Values estimated by a neural network for materials that may not exist (not first-principles results).

[ML-r²SCAN] Ca6IrF12 (P-1, No. 2) (remark: without LO-TO splitting): highest-frequency Γ mode without LO–TO splitting = 478 1/cm
[ML-r2SCAN with hybrid band edges] amorphous Ga0.6Mg0.4O1.3 on 4H-SiC (remark: a learned potential made the glass; this method failed a lab check): ΔEc (Ga0.6Mg0.4O1.3 minus 4H-SiC) = -0.67 eV